Estimated by a model fitted to DFT

compound, functional, remark, work of separation [J/m²]
Mg(0001)/RuO2(110) (rutile structure) interface, estimated r²SCAN+rVV10, "this method has passed no lab check, and failed one on pairs that react", 3.27
Im-3m K(100) on Pnma CaTiO3(100), estimated r²SCAN+rVV10, this method failed a lab check: work of separation, 0.75
Ni(110) [Fm-3m] covered by LaH2(111) [Fm-3m], estimated r²SCAN+rVV10, -, 3.08
Ag(111) [Fm-3m] covered by NbIr(110) [P4/mmm], estimated r²SCAN+rVV10, -, 3